Predictions of a model fitted to DFT for known or invented materials (not calculations):

SrCu4Bi (F-43m), (331) surface by ML-r²SCAN → work function 3.3 eV